Neither calculated nor measured, every value below is a machine-learned model's estimate of what the named method would find. Some random noise has been added.

The estimated r2SCAN+rVV10 number for the relaxed work of separation of the In(101)/tetragonal zirconia-type ZrO2(001) stack with 4.8e14 atoms/cm² of F between the layers (remark: this method failed a lab check: a work of adhesion's change between two substrates) is 1.22 J/m2.
The interfacial work of separation (both surfaces relaxed, impurity retained by the one that binds it more strongly) for the Rh(111)/β-gallia-type Ga2O3(100) boundary decorated with H at a coverage of 0.39 ML (remark: not checked against measurements), according to estimated r2SCAN, is about 0.08 J/m².
Question: For the CuAu(101)/YB6(111) (calcium hexaboride structure) boundary decorated with 5.2e14 atoms/cm² of H (remark: this method has passed no lab check, and failed one on pairs that react), what is the relaxed interfacial work of separation in estimated r2SCAN+rVV10? Answer: 1.50 J/m2.
The work of separation (relaxed, with the impurity staying on whichever surface gives the lower energy) for Nb(110) on rock salt-type TiN(110) with P at an areal density of 9.1 nm^-2 trapped beneath the film (remark: this method has passed no lab check, and failed one on pairs that react), according to estimated r2SCAN+rVV10, is about 2.0 J/m2.
Property: work of separation; system: Ru(0001) on δ-MoN-type MoN(10-10) with N at an areal density of 4.1 nm^-2 trapped beneath the film (remark: this method has passed no lab check, and failed one on pairs that react); estimated r2SCAN+rVV10 value: 1.8 J/m².
The interfacial work of separation (both surfaces relaxed, impurity retained by the one that binds it more strongly) that estimated r2SCAN assigns to Pd(111) bonded to rock salt-type NbN(001) with H at 0.40 monolayer coverage in between (remark: not checked against measurements) is about 1.51 J/m².
